Surrogate-model predictions for materials that may not exist (not simulated directly)

Task: estimate the ML-r2SCAN+rVV10 result for melt-quenched amorphous 83ZrO2·17Ta2O5 (remark: a learned potential made the glass).
Answer: mean cation coordination number 6.39

Task: estimate the ML-r2SCAN+rVV10 result for Tl2Hg2ZnS4 (Pbcn).
Answer: stiffness coefficient c44 12.3 GPa

Q: What does ML-DFT (r2SCAN) give for Hf2TiC2 (C2/m)?
A: The DOS(E_F) (with SOC) is 0.337 per eV per atom.

Q: What does ML-DFT (r2SCAN) give for Ca4Ag2ZnIn (R-3m)?
A: The ε_2^inter(3 eV) is 7.56.